Surrogate-model predictions

estimated r2SCAN+rVV10 predicts that tetragonal RbN3 (001) covered by cubic ScNiSb (110) has an ideal work of separation (W_sep) of 0.79 J/m².
estimated r2SCAN+rVV10 gives orthorhombic OsSb2 (010) covered by tetragonal MnO2 (101) an ideal work of separation (W_sep) of 1.32 J/m².
estimated r2SCAN+rVV10 predicts that hexagonal Co (0001) covered by tetragonal RuO2 (101) has an ideal work of separation (W_sep) of 3.01 J/m².
estimated r2SCAN+rVV10 gives tetragonal AgYTe2 (001) covered by orthorhombic Ag2GeO3 (001) an ideal work of separation (W_sep) of 1.62 J/m².
estimated r2SCAN+rVV10 gives tetragonal K2PtCl4 (001) covered by cubic CdS (110) an ideal work of separation (W_sep) of 0.18 J/m².
estimated r2SCAN+rVV10 gives tetragonal Mn3Ga (001) covered by cubic HoHg (111) an ideal work of separation (W_sep) of 2.45 J/m².
estimated r2SCAN+rVV10 predicts that Pnnm Pd2B(101) on F-43m BP(110) (remark: this method failed a lab check: work of separation) has an ideal work of separation (W_sep) of 1.83 J/m².
estimated r2SCAN+rVV10 gives tetragonal V3B2 (110) covered by monoclinic CuAl (001) an ideal work of separation (W_sep) of 4.08 J/m².
estimated r2SCAN+rVV10 gives cubic Fe (110) covered by rhombohedral Ni3C (01-12) an ideal work of separation (W_sep) of 4.22 J/m².
estimated r2SCAN+rVV10 gives Fm-3m ZrN(100) on Pnma BaSi2O5(100) (remark: this method failed a lab check: work of separation) an ideal work of separation (W_sep) of 0.52 J/m².
estimated r2SCAN+rVV10 predicts that tetragonal MgGeP2 (110) covered by hexagonal CuS (0001) (remark: this method failed a lab check: work of separation) has an ideal work of separation (W_sep) of 0.87 J/m².
estimated r2SCAN+rVV10 predicts that trigonal Ta2C (10-10) covered by orthorhombic Fe3C (010) has an ideal work of separation (W_sep) of 5.58 J/m².
estimated r2SCAN+rVV10 predicts that P213 ZrOS(110) on Pm-3m Ca3SnO(110) has an ideal work of separation (W_sep) of 1.17 J/m².
estimated r2SCAN+rVV10 predicts that Pb (111) in contact with bixbyite-structured In2O3 (110) (remark: this method failed a lab check: a work of adhesion's change between two substrates) has a separation work of 1.08 J/m².
estimated r2SCAN+rVV10 predicts that hexagonal Ru (0001) covered by monoclinic CuAl (001) has an ideal work of separation (W_sep) of 3.94 J/m².
estimated r2SCAN+rVV10 predicts that Pnma Pt2Ge3(001) on P-3m1 SrZn2P2(0001) (remark: this method failed a lab check: work of separation) has an ideal work of separation (W_sep) of 1.13 J/m².
estimated r2SCAN+rVV10 predicts that cubic YSe (100) covered by W (110) [Im-3m] has an ideal work of separation (W_sep) of 1.93 J/m².
estimated r2SCAN+rVV10 gives cubic V3Sn (100) covered by orthorhombic MoGe2 (101) an ideal work of separation (W_sep) of 3.61 J/m².
estimated r2SCAN+rVV10 predicts that Im-3m Fe(110) on P-3m1 MgAl2C2(0001) (remark: this method failed a lab check: work of separation) has an ideal work of separation (W_sep) of 2.36 J/m².
estimated r2SCAN+rVV10 gives rhombohedral BiI3 (01-12) covered by cubic GeTe (111) an ideal work of separation (W_sep) of 0.43 J/m².
estimated r2SCAN+rVV10 gives cubic SrSe (100) covered by tetragonal MgF2 (100) an ideal work of separation (W_sep) of 0.67 J/m².
estimated r2SCAN+rVV10 predicts that tetragonal AgAuF4 (112) covered by rhombohedral GaGeTe (0001) has an ideal work of separation (W_sep) of 0.37 J/m².
estimated r2SCAN+rVV10 predicts that rhombohedral NaRhO2 (0001) covered by cubic LaPt2 (111) (remark: this method failed a lab check: work of separation) has an ideal work of separation (W_sep) of 1.61 J/m².
estimated r2SCAN+rVV10 gives cubic TbHg (100) covered by TiSi2 (010) [Cmcm] an ideal work of separation (W_sep) of 3.53 J/m².
estimated r2SCAN+rVV10 predicts that R-3m RbErS2(10-11) on Fm-3m K2O(111) has an ideal work of separation (W_sep) of 0.46 J/m².
estimated r2SCAN+rVV10 predicts that cubic Cu15Si4 (100) covered by cubic ThRh3 (100) has an ideal work of separation (W_sep) of 4.41 J/m².
estimated r2SCAN+rVV10 gives trigonal Ge2As2Te5 (0001) covered by cubic Cu (100) (remark: this method failed a lab check: work of separation) an ideal work of separation (W_sep) of 1.3 J/m².
estimated r2SCAN+rVV10 gives Ni (111) in contact with brookite-structured TiO2 (001) (remark: this method failed a lab check: a work of adhesion's change between two substrates) a separation work of 1.4 J/m².
estimated r2SCAN+rVV10 gives Fm-3m Rh(111) on Fm-3m Al(111) an ideal work of separation (W_sep) of 4.87 J/m².
estimated r2SCAN+rVV10 predicts that cubic CuI (110) covered by cubic SrN2O6 (110) has an ideal work of separation (W_sep) of 0.32 J/m².
estimated r2SCAN+rVV10 gives trigonal Ta2N (10-10) covered by orthorhombic CuTe (001) an ideal work of separation (W_sep) of 1.66 J/m².
estimated r2SCAN+rVV10 predicts that cubic RuTe2 (100) covered by cubic HfPdSn (100) has an ideal work of separation (W_sep) of 2.05 J/m².